Properties predicted by machine learning for materials that may not exist.

When Cs3RbMn6Te8 (Pc) is calculated with ML-r2SCAN+rVV10, the atomic volume is 35.7 Å³/atom.